Machine-learned estimates follow: all values approximate what the named method would give, and none is a calculation or measurement. Some random noise has been added.

Evaluating the film-substrate work of separation (including relaxation, with the impurity remaining on the surface where it is more stable) for the TiN(001)/anti-CdI2-type Ta2C(01-12) stack with 4.4 atoms/nm² of Cl between the layers (remark: not checked against measurements) with ML-predicted r2SCAN gives 0.2 J/m².
Question: For one Zr atom in an interstitial position next to a single Hf atom replacing Zn in wurtzite ZnO, what is the defect-pair binding energy (all species neutral, positive for attraction) in ML-predicted HSE06? Answer: about -0.6 eV.
Estimated association energy (energy released on pairing, with all species neutral) for the Ru interstitial in the first coordination shell of O occupying one Si site in SiGe (ML-predicted HSE06): 1.9 eV.
For Cu on the Si sublattice paired with the Fe_i defect at nearest-neighbour distance in silicon, we find the ML-predicted HSE06 neutral-state binding energy to be 2.08 eV.
The pair stabilization energy (energy saved by combining two neutral defects into a neutral complex) obtained with ML-predicted HSE06 for P on the C sublattice as a nearest neighbour of Sr at a site normally held by Si in SiC (F-43m) is 1.9 eV.
With ML-predicted HSE06, the pair dissociation energy (energy needed to split the neutral pair into isolated neutral defects) for Ag at a site normally held by Ti immediately neighbouring the Nb_Ti substitutional defect in anatase TiO2 is about 3.1 eV.
Method: ML-predicted r2SCAN; property: relaxed work of separation; structure: a film of Pd(001) on ZrO2(101) (tetragonal zirconia structure) with 13.2 atoms of B per square nanometre at the interface (remark: not checked against measurements); value: 0.9 J/m2.
Result for the B_i defect in the interfacial region of amorphous Al2O3/Si3Ge(001) (remark: an idealized interface; a learned potential made the glass), ML-predicted r2SCAN level, segregation energy (dopant energy at the best interface site minus that inside the semiconductor): -1.9 eV.
ML-predicted HSE06 | an interstitial Cr atom in the first coordination shell of the Cu_B substitutional defect in BN (F-43m) | pair dissociation energy (energy needed to split the neutral pair into isolated neutral defects) | about 4.2 eV
What does ML-predicted r2SCAN give for the segregation energy (best interface site versus semiconductor bulk, negative values favour pile-up) of a single C interstitial where EuSi2 meets Si(110) (remark: an idealized interface)? -2.6 eV.
Result for one Al atom in place of a host Ge atom at the interface between TiAl (L10) and Ge(111) (remark: an idealized interface), ML-predicted r2SCAN level, energy of segregation (dopant at the optimal interface site minus dopant in the semiconductor): -0.5 eV.
For an extra Co atom between lattice sites at the buried interface of Be-covered Si(110) (remark: an idealized interface), the interfacial dopant segregation energy expected from ML-predicted r2SCAN is -1.97 eV.
Note that the ML-predicted HSE06 pair dissociation energy (energy needed to split the neutral pair into isolated neutral defects) for an interstitial Zn atom as a nearest neighbour of Co substituting for Si in SiGe (F-43m) is 3.0 eV.
